1. Zr2Ni3Zn (P63/mmc, No. 194): ML-DFT (r2SCAN) predicted band-gap energy 0.0 eV
2. K2NaGaP2 (Ibam): ML-r2SCAN+rVV10 ΔEf -0.6 eV per atom
3. La0.45Si0.32Ca0.23O1.55 glass: ML-DFT (r2SCAN) (remark: a learned potential made the glass) zero-frequency dielectric constant 16
4. cubic K2O(110) with a TiSi2(001) (Cmcm) overlayer: ML-r2SCAN+rVV10 (remark: this method failed a lab check) ideal work of separation (W_sep) 1.5 J/m2
5. Tl2Ag2Zr3Se8 (C2/m), (100) surface, from the bulk band edges: ML-r2SCAN+rVV10 VBM depth below vacuum 4.5 eV
6. Hf3Pd8Zn (R3m, No. 160): ML-DFT (r2SCAN) B0 175 GPa
7. silicon yttrium oxynitride glass (Si0.79Y0.21O1.523N0.248): ML-r2SCAN+rVV10 (remark: a learned potential made the glass) Young's modulus 92 GPa
8. ordered BaTe0.25S0.75 (Cmmm, No. 65): ML-hybrid DFT (HSE06) electronic dielectric constant 4.6
9. Cr2C (P21/m): ML-DFT (r2SCAN) predicted band-gap energy 0.0 eV
10. TiGe7O16 (P2/m, No. 10), at T = 300 K: ML-DFT (r2SCAN) lattice contribution to thermal conductivity in the isotopically pure limit 27 W/mK
11. Si0.3S0.3Se0.27Ge0.13 glass: ML-r2SCAN+rVV10 (remark: a learned potential made the glass) Young's modulus 20 GPa
12. CaEu3Ti4O12 (Cm, No. 8): ML-r2SCAN+U ΔEf -3.5 eV per atom